ML estimates for possibly hypothetical materials.

ML-r2SCAN, quasi-harmonic to first order run on cubic In1 N2 Ni6 Tl1 in Fm-3m, No. 225 finished: mean linear thermal expansion at 300 K by r2SCAN = 13 10⁻⁶/K
ML-DFT (r2SCAN) run on hexagonal N2 O1 Zn2 Zr1 in P63mc, No. 186, Zr–N antisite pair, charge: 0 finished: energy to exchange two nearby atoms = 9.0 eV
ML-DFT (r2SCAN) run on rhombohedral Mg1 O4 Si1 Zn1 in R3, No. 146 finished: hole mass = 8 m_e
ML-HSE06 + SOC run on AlAs0.75P0.25/InAs heterojunction on InP(001) (remark: this method failed a lab check) finished: hole barrier from the first layer into the second = -0.6 eV
ML-r2SCAN+rVV10 run on Al4Ge3O12 in C2/m finished: predicted band gap = 4.1 eV
ML-r2SCAN+rVV10 run on amorphous Ta0.78Zr0.22O2.39 (remark: a learned potential made the glass) finished: density = 7.2 g/cm³
ML-DFT (r2SCAN) run on orthorhombic Ca2 Ge5 Rh3 in Pnma, No. 62, (1 0 1) surface plane finished: surface energy = 1.1 J/m2
ML-r2SCAN, with HSE06's ε∞ run on monoclinic As7 H7 O24 S1 in Cc, No. 9 finished: static dielectric constant = 6.5
ML-r2SCANh run on tetragonal ordered Zr0.75Ti0.25O2 in I-42m, No. 121 finished: static dielectric constant = 39
ML-r2SCAN with hybrid band edges run on a-Ti0.7Si0.3O2 in contact with Si (remark: a learned potential made the glass; this method failed a lab check) finished: electron barrier = 0.5 eV
ML-r2SCAN+rVV10 run on monoclinic Er6 P1 S3 Se4 Y2 in Cm, No. 8 finished: bulk modulus = 93 GPa
ML-hybrid DFT (HSE06) run on hexagonal N1 O1 Sc1 Zn1 in P63mc, No. 186 finished: electronic permittivity = 5.4
ML-DFT (r2SCAN) run on amorphous La0.45Si0.45Mg0.1OxNy (N/(N+O) = 0.17) (remark: a learned potential made the glass) finished: predicted gap with tail states = 3.5 eV
an ML model of a dielectric-dependent hybrid + SOC run on KTa0.5Nb0.5O3/La0.5Y0.5LuO3 heterojunction on LaScO3(001) (remark: this method failed a lab check) finished: hole barrier from the first layer into the second = -0.3 eV
ML-DFT (r2SCAN) run on orthorhombic potassium yttrium pyrophosphate in Pmma, No. 51, (0 0 1) surface plane, from the bulk band edges finished: ionization energy = 7.1 eV
ML-r2SCAN, from the Fermi surface run on orthorhombic Ga2 Rh1 in Pnnm, No. 58 finished: mean plasma frequency = 5.0 eV